Estimates, from a fitted model

For each compound: ML-estimated band gap [electron-volts]; ML-estimated hardness H [GPa]
ZrNI₀.₇Br₀.₃, 2.2 4.44
Ag8B5ClO15, 2.3 2.69
Ba₃Sb₂WSe₈, 1.2 1.48
In₇Sb₃As₄, 0.13 3.00
LuIn₃S₅.₂Se₀.₈, 1.7 2.47
DyBeTeO, 1.8 5.0
MgTa2Al4I6O9, 3.0 4.91
Ho₂Ir₂S₇, 1.3 6.0
SrGe2Se5, 1.9 1.88
CsCl2IO2, 3.8 0.67
Ag₀.₉₂Cu₀.₀₈HfS₄Y (Imma), 1.7 3.16
Rb₂SnBr₃Cl₂.₉₉I₀.₀₁, 3.2 0.68
HgICl, 3.1 0.348
VAg₃Se₄, 1.1 1.28
GdCl3O12, 6.8 1.82
SrNb₂P₂O₁₁, 3.5 6.6
KGaTe2, 1.6 1.04
Cs₃P₀.₇As₀.₃W₃O₁₃, 3.4 4.00
NiGa₂Se₄, 1.2 2.76
Cd₀.₉₇₅Co₀.₀₂₅S, 2.5 1.26
Eu3Sb4O9, 1.7 3.24
Mg₃Te₂, 1.8 1.29
Lu₀.₈₂Yb₀.₁₈VO₄, 3.7 8.0
PrTaO4, 4.4 6.8